Machine-learning estimates, not calculations

## Pd (100) (Fm-3m)/CaZrO3 (001) (Pnma) junction
estimated r2SCAN+rVV10 results
remark: this method failed a lab check: work of separation
work per unit area to separate the interface into two free surfaces: 1.53 J m-2

## W (111) (Im-3m)/Ir3Si (110) (I4/mcm) junction
estimated r2SCAN+rVV10 results
work per unit area to separate the interface into two free surfaces: 6.34 J m-2